Calculated results with some random noise added

compound, case, functional, remark, result
4H-SiC, complex of substitutional Be on the Si sublattice and an O_i interstitial, approximate HSE06, Be_Si–O_i can rearrange into a lower defect, transition level below conduction band (-1/-2) 1.34 eV
wurtzite AlN, C on N's site next to C on N's site, approximate HSE06, -, transition level below conduction band (0/-1) 3.61 eV